Machine-learning estimates, not calculations

| Crystal | Method | Remark | Ideal work of separation [J/m2] |
|---|---|---|---|
| RbO (001) (Immm) with a CaIn2P2 (10-12) (P6_3/mmc) overlayer | estimated r2SCAN+rVV10 | - | 0.42 |
| Ca(111) on GaN(11−20) (wurtzite structure) | estimated r2SCAN+rVV10 | this method failed its lab check | 2.14 |
| Ir (001)/SrMoO3 (110) interface | estimated r2SCAN+rVV10 | this method has passed no lab check, and failed one on pairs that react | 2.86 |
| Si (110) (Fd-3m) with a Bi2GeO5 (100) (Cmc2_1) overlayer | estimated r2SCAN+rVV10 | - | 2.24 |
| Ta2AlC (0001) (P6_3/mmc) with a VRh3 (110) (Pm-3m) overlayer | estimated r2SCAN+rVV10 | - | 5.73 |
| Pt2Si (100) (I4/mmm) with a MoB2 (10-14) (R-3m) overlayer | estimated r2SCAN+rVV10 | - | 3.38 |
| ThOTe (001) (P4/nmm) with a Sn (110) (I4_1/amd) overlayer | estimated r2SCAN+rVV10 | this method failed a lab check: work of separation | 0.54 |
| LaZn (111) (Pm-3m) with a PrMg (100) (Pm-3m) overlayer | estimated r2SCAN+rVV10 | - | 1.93 |
| P63/mmc Pt2B(0001) on Cmc21 Si2N2O(010) | estimated r2SCAN+rVV10 | this method failed a lab check: work of separation | 2.19 |
| ZnSnP2 (110) (I-42d) with a CdSnP2 (110) (I-42d) overlayer | estimated r2SCAN+rVV10 | - | 1.74 |
| LuNiSb (110) (F-43m) with a C (110) (Fd-3m) overlayer | estimated r2SCAN+rVV10 | - | 3.16 |
| AgBr (110) (Fm-3m) with a Ru5Si3 (110) (Pbam) overlayer | estimated r2SCAN+rVV10 | this method failed a lab check: work of separation | 1.82 |
| NiGe (101) (Pnma) with a Ti (10-11) (P6_3/mmc) overlayer | estimated r2SCAN+rVV10 | - | 4.28 |
| RbLuO2 (0001) (R-3m) with a Ti2GaN (0001) (P6_3/mmc) overlayer | estimated r2SCAN+rVV10 | this method failed a lab check: work of separation | 0.48 |
| Be (0001)/BaF2 (110) interface | estimated r2SCAN+rVV10 | this method failed a lab check: a work of adhesion's change between two substrates | 0.28 |
| P63/mmc PdTe(10-10) on P63/mmc Ta2GaC(0001) | estimated r2SCAN+rVV10 | - | 3.26 |
| Pm-3m HfRu(100) on P6/mmm BaAg5(10-10) | estimated r2SCAN+rVV10 | - | 2.81 |
| Fd-3m ZnGa2O4(100) on I4mm Pb2ZrTiO6(110) [perovskite (100)] | estimated r2SCAN+rVV10 | - | 2.24 |
| La (001)/SrMoO4 (112) interface | estimated r2SCAN+rVV10 | this method failed a lab check: a work of adhesion's change between two substrates | 1.34 |
| P63/mmc PtSb(10-11) on I4/m Ti4O5(100) | estimated r2SCAN+rVV10 | - | 2.91 |
| DyH2 (110) (Fm-3m) with a Ca (111) (Fm-3m) overlayer | estimated r2SCAN+rVV10 | - | 1.02 |
| Ce(001) on SiC(11−20) (4H structure) | estimated r2SCAN+rVV10 | this method failed its lab check | 3.23 |
| Co2Si (101) (Pnma) with a Cr2AlC (0001) (P6_3/mmc) overlayer | estimated r2SCAN+rVV10 | - | 5.38 |
| Si (111) (Fd-3m) with a Zr (10-10) (P6_3/mmc) overlayer | estimated r2SCAN+rVV10 | this method failed a lab check: work of separation | 3.63 |